* Mn12SiP3 (P1), (1 1 0) surface plane: ML-RPBE Ead of C using RPBE 1.6 eV
* Cs3CaCd2F9 (P-3m1), (0001) surface plane: ML-RPBE Ead of H using RPBE 0.9 eV
* AlAs (P21/c), (0 0 1) surface plane: an ML model of the study of adsorption in HSE06 (starting from r²SCAN's structures) energy of carbon adsorption with the Heyd–Scuseria–Ernzerhof (HSE06) functional 4.2 eV
* MgTh4N5 (I4/m), (1 0 1) surface plane: ML-RPBE Ead of O using RPBE -2.6 eV
* ScCoTi (Pnma), (1 0 1) surface plane: ML-RPBE E_ads of NH2 (RPBE) -1.3 eV
* La2LuZr4S10 (Cmcm), (1 1 1) surface plane: ML-RPBE Ead of N using RPBE -0.5 eV
* CaTi2N3 (Immm), (0 1 0) surface plane: ML-RPBE E_ads of OH (RPBE) -1.3 eV
* BaNb3VO6 (P4mm), (0 0 1) surface plane: an ML model of the study of adsorption in HSE06 (starting from r²SCAN+rVV10's structures) energy of sulfur adsorption with the Heyd–Scuseria–Ernzerhof (HSE06) functional -1.2 eV
* YZrSi2 (C2/c), (4 0 -1) surface plane: an ML model of the study of adsorption in HSE06+D4 (starting from r²SCAN's structures) HSE06+D4 adsorption energy of hydrogen -0.6 eV
* CaSc2In3 (P4/mmm), (0 0 1) surface plane: ML-r²SCAN meta-GGA (r2SCAN) adsorption energy for *H -0.6 eV
* Y3KTe2 (R-3m), (01-18) surface: ML-RPBE Ead of H using RPBE -0.8 eV
* Bi4Nb2O11 (P21/c), (0 2 1) surface plane: an ML model of the study of adsorption in HSE06+D4 (starting from r²SCAN+rVV10's structures) HSE06+D4 adsorption energy of hydrogen 0.1 eV